- amorphous B47Sb46Au7 oxide: ML-r2SCAN with HSE06's shift (remark: a learned potential made the glass; this method failed a lab check) predicted Tauc gap 3.76 eV
- Si0.76Ta0.12Sc0.12O1.74N0.17 glass: ML-r²SCAN (remark: a learned potential made the glass) formation energy -2.79 eV/atom
- LaSi/ZnTe(110) stack: ML-r²SCAN interface energy -0.82 J/m²
- a-Sm0.7Sc0.3B1.5/GaN: ML-r2SCAN with hybrid band edges (remark: a learned potential made the glass; this method failed a lab check; 4f levels left out) electron barrier 0.76 eV